{"formula": "monoclinic Au₃Mg₂Pt₂", "sg": "C2/m", "xc": "ML-DFT-r2SCAN", "formation energy [eV/atom]": -0.50}
{"formula": "CdAlPSe", "sg": "R3m", "case": "Se on P's site, in the growth that favours it most", "xc": "ML-r²SCAN with HSE06 band edges", "remark": "further charges may be stable", "E_form (E_F at midgap) [eV]": 0.11}
{"formula": "orthorhombic silver sulfate (111) with an orthorhombic Ba₅Sb₄(001) overlayer", "xc": "ML-r²SCAN+rVV10 with HSE06 band edges", "valence band offset of Ba₅Sb₄ with respect to Ag₂SO₄ [eV]": 2.42}
{"formula": "a-Se-Fe-H-C (29 at.% Fe, 18 at.% H and 16 at.% C, balance Se, ρ = 1.873 g/cm³)", "xc": "ML-r²SCAN+rVV10", "remark": "a learned potential made the glass", "formation energy E_f [eV/atom]": -0.13}
{"formula": "monoclinic KS₅SbZr", "sg": "P2₁", "xc": "ML-DFT-HSE06", "estimated band gap [eV]": 2.03}
{"formula": "a-Fe-H-Hf-Ca (29 at.% H, 16 at.% Hf and 13 at.% Ca, balance Fe)", "xc": "ML-DFT-r2SCAN", "remark": "a learned potential made the glass", "formation energy E_f [eV/atom]": -0.09}
{"formula": "Er2RhGe3", "sg": "Cm", "case": "(112) surface", "xc": "ML-r²SCAN+rVV10", "surface energy [J/m²]": 1.27}
{"formula": "Ra3In2O6", "sg": "P4/n", "case": "(211) surface, from the bulk band edges", "xc": "ML-DFT-HSE06", "valence band maximum below the vacuum level [eV]": 4.38}
{"formula": "a-SiSrAlON (21.1 at.% Si, 13.3 at.% Sr, 8.6 at.% Al, 34.2 at.% O and 22.8 at.% N)", "xc": "an ML model of a learned potential", "mass density ρ_m [g/cc]": 3.41}
{"formula": "baghdadite (Ca₃O₉Si₂Zr)", "case": "iron replacing zirconium", "xc": "ML-DFT-HSE06", "remark": "further charges may be stable", "trap level E_t − E_v (0/-) [eV]": 1.37}
{"formula": "W4PoTe11O48", "sg": "P-1", "xc": "ML-DFT-HSE06", "high-frequency dielectric constant ε_∞": 4.53}
{"formula": "1T-TaSe₂/single-layer WSi₂N₄ junction", "xc": "ML-r²SCAN+rVV10", "energy per unit area to separate the interface into unrelaxed slabs [J/m²]": 0.31}
{"formula": "orthorhombic Cr₂NiPt(001)", "sg": "Pmma", "xc": "ML-DFT-PBEsol", "workfunction [eV]": 5.06}
{"formula": "Mg4Pt2AlSi", "sg": "P-6m2", "xc": "ML-DFT-r2SCAN", "Drude plasma energy ħΩ_p [eV]": 4.84}
{"formula": "a-Sb-Ge-Si (33 at.% Ge and 20 at.% Si, balance Sb)", "xc": "ML-r²SCAN with HSE06's shift", "remark": "a learned potential made the glass; this method failed a lab check", "estimated optical band gap (Tauc) [eV]": 0.31}
{"formula": "orthorhombic Ir₃Pd₈Pt₆Te(010)", "sg": "Imm2", "xc": "ML-DFT-r2SCAN", "workfunction [eV]": 4.95}
{"formula": "lanthanum gallate–LaGa₀.₇₅Sc₀.₂₅O₃ heterointerface on a (001) LaGa₀.₇₅Sc₀.₂₅O₃ substrate", "xc": "an ML model of a dielectric-dependent hybrid + spin-orbit coupling", "remark": "this method failed a lab check", "conduction band offset of LaGa₀.₇₅Sc₀.₂₅O₃ with respect to LaGaO₃ [eV]": 0.75}
{"formula": "Hf2Ta2Sb7CN4", "sg": "P21/m", "xc": "ML-DFT-PBEsol", "shear modulus of elasticity [GPa]": 27.7}
{"formula": "triclinic Mg₅S₄SnTe₂Yb₂", "sg": "P-1", "case": "neutral tellurium vacancy, Te-rich", "xc": "ML-DFT-r2SCAN", "defect formation energy [eV]": 3.42}
{"formula": "orthorhombic C₂Mg₃O₂Zn₃", "sg": "Cmc2₁", "case": "magnesium–carbon anti-site defect pair, charge: 0", "xc": "ML-DFT-r2SCAN", "formation energy of a pair of neighbouring anti-site defects [eV]": 5.69}
{"formula": "ScRh on Si(001), with segregated Mg", "xc": "ML-DFT-r2SCAN", "interfacial energy [J/m²]": 0.45}
{"formula": "monoclinic C₄PtS", "sg": "P2₁/c", "xc": "ML-DFT-HSE06", "estimated band gap [eV]": 0.62}
{"formula": "orthorhombic Cs₂F₇Fe₂N₃O₈", "sg": "Aea2", "xc": "ML-r²SCAN+U", "hole effective mass m_h* [m0]": 23.7}
{"formula": "monoclinic C₈H₆N₆NiMg", "sg": "C2/c", "xc": "ML-r²SCAN+rVV10", "bulk modulus [GPa]": 22.7}
{"formula": "hexagonal Si₄Sr₃", "sg": "P6₃/m", "xc": "ML-DFT-r2SCAN", "electron effective mass m* [m0]": 0.98}
{"formula": "monoclinic In₂₄N₂₃O₂₄PZn₂₄", "sg": "Cm", "xc": "ML-DFT-HSE06", "estimated band gap [eV]": 0.82}
{"formula": "orthorhombic Br₅Cu₂Fr₃", "sg": "Pnma", "xc": "ML-r²SCAN+rVV10", "shear modulus of elasticity [GPa]": 5.3}
{"formula": "LuMgCd5TeAsS5", "sg": "P21/m", "case": "neutral S vacancy, S-rich", "xc": "ML-r²SCAN+rVV10", "defect formation energy [eV]": 3.61}
{"formula": "tetragonal CuNpTe(102)", "sg": "P4/nmm", "xc": "an ML model of the study of adsorption in HSE06 (starting from r²SCAN's structures)", "HSE06 adsorption energy of CO [eV]": -1.02}
{"formula": "tetragonal CsO₅Sc₄", "sg": "I4/m", "xc": "ML-r²SCAN+rVV10", "bulk modulus [GPa]": 108}
{"formula": "palladium(111)/single-layer bismuth oxybromide junction", "xc": "ML-r²SCAN+rVV10 with HSE06 band edges", "remark": "this method failed a lab check", "electron barrier height [eV]": -0.18}
{"formula": "tantalum diboride/silicon(110) interface, with Ti segregated at the interface", "xc": "ML-DFT-r2SCAN", "interfacial energy [J/m²]": 0.61}